Crystal  Space group  System  Functional  Remark  Result
CaO(001) with a CoAl(110) overlayer  -  -  ML-r²SCAN+rVV10  this method failed a lab check  separation work 0.88 J m⁻²
Ta2N(10-10) on a CaO2(001) substrate  -  -  ML-r²SCAN+rVV10  this method failed a lab check  ideal work of separation (W_sep) 6.50 J m⁻²
NbPt2/InAs(001) metal-semiconductor junction  -  -  ML-DFT-r2SCAN  -  areal energy density of the interface 1.06 J m⁻²
stack with a mixed oxide of rubidium (50%) and vanadium (50%) between amorphous SiO2 and amorphous HfO2  -  -  ML-DFT-r2SCAN  a learned potential made the glass; this method failed a lab check; the HfO2 is largely crystalline  threshold-voltage change (ΔVTH) -1.223 V
RuHfCa2O6  P2_1/c  (001) face  ML-DFT-r2SCAN  -  work function φ 3.21 eV
V2MgO6  C2/c  (11-1) face, from the bulk band edges  ML-DFT-r2SCAN  -  valence band maximum below the vacuum level 9.17 eV
Mo3FeO6  Iba2  -  ML-r²SCAN+U  -  bulk modulus B0 185 GPa
Al0.0625In0.9375P/In0.5Al0.5As0.375P0.625 heterojunction, pseudomorphic on InP(001)  -  -  ML-HSE06 with spin–orbit coupling  this method failed a lab check  CBO (In0.5Al0.5As0.375P0.625 − In0.9375Al0.0625P) 0.37 eV
amorphous Al76P24 oxide  -  -  ML-r²SCAN+rVV10  a learned potential made the glass  modulus of elasticity 115 GPa
V2Rb4O7  C2/m  -  ML-r²SCAN+U  -  predicted band-gap energy 3.90 eV
Pd2RhZn3  P4/mmm  -  ML-DFT-r2SCAN  -  enthalpy of formation -0.53 eV atom⁻¹
Pd2Ru2LaB  P4/mmm  -  ML-DFT-r2SCAN  -  bulk modulus B0 176 GPa
crystalline Sr/a-Al2O3 interface  -  -  ML-DFT-r2SCAN  a learned potential made the glass; this method failed a lab check  metal gate effective work function 3.21 eV
AlSb/AlSb heterojunction, pseudomorphic on InP(001)  -  -  ML-HSE06 with spin–orbit coupling  this method failed a lab check  CBO (second layer − the first layer) -0.01 eV
FeRh(100) on a BaCu2Se2(100) substrate  -  -  ML-r²SCAN+rVV10  this method failed a lab check  ideal work of separation (W_sep) 2.62 J m⁻²
non-crystalline Ga29Si71 (at.%)  -  -  an ML model of a learned potential  -  density ρ 4.04 g/cm^3
ScTlTe2  I4/mcm  -  ML-r²SCAN and r²SCAN+rVV10  -  high-frequency dielectric constant ε∞ 10.5
NbV3W2  Cmmm  -  ML-DFT-r2SCAN  -  predicted band-gap energy 0.00 eV
amorphous Ni58Si24P18 oxide  -  -  ML-r²SCAN+rVV10  a learned potential made the glass  ΔE_form -2.27 eV atom⁻¹
SrTeSe3  Pnma  (100) surface  ML-r²SCAN+rVV10  -  surface energy per unit area 0.37 J m⁻²
Hf2CN  I41/amd  -  ML-DFT-PBEsol  -  predicted band-gap energy 0.00 eV
BiInO3/LaScO3 on Ba0.5Sr0.5Zr0.75Sn0.25O3(001)  -  -  an ML model of a dielectric-dependent hybrid with spin–orbit coupling  this method failed a lab check  CBO (LaScO3 − BiInO3) 1.91 eV
non-crystalline (TiO2)0.75(B2O3)0.131(P2O5)0.119  -  -  ML-r²SCAN+rVV10  a learned potential made the glass  density ρ 3.15 g/cm^3
non-crystalline Ti15Si27P37Se21 (at.%)  -  -  ML-r²SCAN+rVV10  a learned potential made the glass  modulus of elasticity 54 GPa